Machine-learned estimates follow: all values approximate what the named method would give, and none is a calculation or measurement. Some random noise has been added.

The estimated r2SCAN result for the relaxed work of separation (impurity left on the energetically preferred surface) of the Au(111)/Ti-terminated TiB2(0001) junction incorporating 1.8e14 atoms/cm² of Cl (remark: not checked against measurements) is about 3.3 J/m^2.
The relaxed adhesion energy (work per area to split the interface, minimized over which surface keeps the impurity) obtained with estimated r2SCAN+rVV10 for the interface between Ni(111) and ZrN(110) containing Mg at 0.12 monolayer coverage (remark: this method has passed no lab check, and failed one on pairs that react) is 3.31 J/m^2.
The table lists the estimated r2SCAN relaxed work of separation for Sn(100) in contact with TaC(001) across an interface containing 10.1 P atoms per square nanometre (remark: not checked against measurements) as about 0.36 J/m^2.
The estimated r2SCAN+rVV10 value of the relaxed work of separation (impurity left on the energetically preferred surface) for a film of Al(111) on ZrSi(210) with 7.3e14 atoms/cm² of O at the interface (remark: this method has passed no lab check, and failed one on pairs that react) is 1.3 J/m^2.
The estimated r2SCAN+rVV10 relaxed separation work for rock salt-structured TaN(001) coated with Cr(110), with Ti at 0.30 monolayer coverage at the boundary (remark: this method has passed no lab check, and failed one on pairs that react) is 2.83 J/m^2.
System: In(101) deposited over O at a coverage of 0.58 ML on La-terminated La2SiO5(010) (remark: this method failed a lab check: a work of adhesion's change between two substrates); functional: estimated r2SCAN+rVV10; work of adhesion (energy per area to part the interface into relaxed surfaces, leaving the impurity where the energy is lower): 1.2 J/m^2.
The estimated r2SCAN prediction for the relaxed separation work (lower of the values for leaving the impurity on the film or on the substrate) of Sn(100) on Mo2N(100) with B at a coverage of 0.80 ML trapped beneath the film (remark: not checked against measurements) is 1.00 J/m^2.
With the estimated r2SCAN+rVV10 functional, the relaxed separation work for an overlayer of Zn(0001) on B-terminated W2B(001) with S impurities at 6.5e14 cm⁻² at the buried interface (remark: this method has passed no lab check, and failed one on pairs that react) works out to about 0.8 J/m^2.
We report the estimated r2SCAN relaxed separation energy per unit area for Ru(0001) deposited over a sheet density of 7.2e14 H atoms per cm² on baddeleyite-structured HfO2(111) (remark: not checked against measurements) as about 0.6 J/m^2.
Note on an overlayer of Rh(001) on tetragonal zirconia-structured HfO2(101) with O at a dose of 8.9e14 cm^-2 at the buried interface (remark: not checked against measurements): interfacial work of separation (both surfaces relaxed, impurity retained by the one that binds it more strongly) with estimated r2SCAN is about 0.51 J/m^2.
Question: For an overlayer of Mo(110) on Mo-terminated Mo2B(001) with 4.9 atoms/nm² of H at the buried interface (remark: not checked against measurements), what is the relaxed work of separation (impurity left on the energetically preferred surface) in estimated r2SCAN? Answer: 4.4 J/m^2.
Checked the estimated r2SCAN work of adhesion (energy per area to part the interface into relaxed surfaces, leaving the impurity where the energy is lower) for the Cr(110)/ZnO(10-10) interface after the addition of Mg at an areal density of 8.0 nm^-2 (remark: not checked against measurements) and got about 1.8 J/m^2.
When a film of Ni(001) on PtCoO2(01-12) with S at an areal density of 3.6 nm^-2 at the interface (remark: this method has passed no lab check, and failed one on pairs that react) is treated with estimated r2SCAN+rVV10, the work of separation (relaxed separated slabs minus the joined interface, per unit area, with the impurity on its preferred side) is about 1.6 J/m^2.
What does estimated r2SCAN give for the work of separation (relaxed, with the impurity staying on whichever surface gives the lower energy) of Ti-terminated Ti2AlC(0001) coated with Zn(0001), with O at a dose of 7.1e14 cm^-2 at the boundary (remark: not checked against measurements)? 0.76 J/m^2.
As for the Au(001)/OsO2(110) interface with S impurities at 7.5e14 cm⁻² (remark: not checked against measurements), the relaxed work of adhesion with estimated r2SCAN comes out at 0.4 J/m^2.
The estimated r2SCAN prediction for the relaxed work of adhesion of Al-terminated V2AlC(0001) covered first with 6.0 atoms/nm² of N and then with Co(0001) (remark: not checked against measurements) is 3.48 J/m^2.
For a layer of Cu(111) on a substrate of N-terminated tungsten carbide-structured TaN(0001) with a sheet density of 3.8e14 Cl atoms per cm² sandwiched between them (remark: this method has passed no lab check, and failed one on pairs that react), we find the estimated r2SCAN+rVV10 work of separation after relaxation to be 0.46 J/m^2.
